# Predictions of a model fitted to DFT for possibly hypothetical materials (not first-principles results)

When Ni2FeAg9 (space group P4/mmm, No. 123) is calculated with ML-r²SCAN, the transport spin polarization is 45 %.

We ran ML-r²SCAN on CuCrTiTe4 (space group Imma, No. 74) and found that its transport spin polarization is 14 %.